# Surrogate-model predictions

[ML-DFT-r2SCAN] Hf2ZnIn2SbRh2 [P3m1]: elastic stiffness C11 = 185 GPa
[ML-r2SCAN+U] La2TiVBr6 [P21/c]: elastic stiffness C11 = 47 GPa
[ML-r2SCAN+rVV10] Sc2ZrPt3 [I4/mmm]: elastic stiffness C11 = 191 GPa
[ML-DFT-r2SCAN] Hf3Ga15Te16Rh10 [Cmm2]: elastic stiffness C11 = 127 GPa
[ML-r2SCAN+rVV10] BeInGaTe3S [P1]: elastic stiffness C11 = 65 GPa
[ML-DFT-r2SCAN] CuNi2 [Pnma]: elastic stiffness C11 = 326 GPa
[ML-DFT-r2SCAN] Ba4Au2N [I4/mmm]: elastic stiffness C11 = 52 GPa
[ML-DFT-r2SCAN] MgLa6SiP3 [P-6m2]: elastic stiffness C11 = 96 GPa
[ML-DFT-r2SCAN] Ti3Si2B2 [P-3m1]: elastic stiffness C11 = 337 GPa
[ML-r2SCAN+rVV10 and r2SCAN] NaPb2LaS4 [I4/mmm]: elastic stiffness C11 = 109 GPa
[ML-DFT-r2SCAN] Sc7MnS5 [Cmcm]: elastic stiffness C11 = 163 GPa
[ML-r2SCAN+U] Ba2NbWO6 [Fm-3m]: elastic stiffness C11 = 329 GPa
[ML-DFT-r2SCAN] Sc3Al2Cu12Rh4 [I-4m2]: elastic stiffness C11 = 228 GPa
[ML-DFT-r2SCAN] Ca3Rh2Au2Ge4 [Immm]: elastic stiffness C11 = 141 GPa
[ML-DFT-r2SCAN] La7Co2In2 [Cmmm]: elastic stiffness C11 = 62 GPa
[ML-DFT-r2SCAN] tantalum pentoxide [C2/c]: elastic stiffness C11 = 280 GPa
[ML-r2SCAN+rVV10] MoZnBi2 [I-42d]: elastic stiffness C11 = 110 GPa
[ML-r2SCAN+U] ZnCoF4 [C2/c]: elastic stiffness C11 = 139 GPa
[ML-DFT-r2SCAN] Y3Ni3Te4 [I-43d]: elastic stiffness C11 = 146 GPa
[ML-DFT-r2SCAN] Al5Cu5Ir4 [P63/mmc]: elastic stiffness C11 = 315 GPa
[ML-DFT-r2SCAN] Fe7Ga2 [P-31m]: elastic stiffness C11 = 266 GPa
[ML-DFT-r2SCAN] Mg4Pd2Al3 [C2/m]: elastic stiffness C11 = 120 GPa
[ML-DFT-r2SCAN] LiGaHfS4 [Imma]: elastic stiffness C11 = 122 GPa
[ML-DFT-r2SCAN] LaBi2O4I [P4/mmm]: elastic stiffness C11 = 149 GPa